Task: estimate the ML-r2SCAN, without spin-orbit coupling, averaged at 300 K, over all directions result for KBeAlAsP [Imm2].
Answer: mean hole effective mass m_h* 0.56 m_0